Estimates, from a fitted model

For each compound: ML-estimated average atomic volume [Å³]; ML-estimated thermal conductivity [W m⁻¹ K⁻¹]
Cs2AgTaSe4 [Fddd] 35.2 0.57
SrMn10P6 14.21 3.6
LaMg2CoH7 [No. 14] 9.85 2.5
C16H10Pb3N7S3 13.27 1.5
LiBiI4O12 15.00 0.9
RuN3 10.49 22
LiAl0.86Fe0.14Pd2O6 10.30 6.9
Sn2BiO1.82Se0.18I3 30.2 0.55
Sc2Mn3Se6O18 14.15 1.6
BrF3H4N2O3V5 [No. 29] 10.96 3.0
GdFePH5O7 9.69 1.6
CdSiS 22.2 3.3
Rb2Cu3O(SO4)3 [No. 15] 13.68 2.1
K4Na2Y3F15 15.86 1.5
CaHNiPO5 10.34 3.3
ErCo3B4O12 9.34 5.1